Estimated by a model fitted to DFT

Compound	Case	Functional	Result
SiC	interstitially diffusing Ta in the +2 charge state, 4H	ML-r2SCAN	migration barrier 2.24 eV
HfSiO4	Bi_i(0), zircon-type	estimated r2SCAN	energy barrier for diffusion (excluding formation) 0.36 eV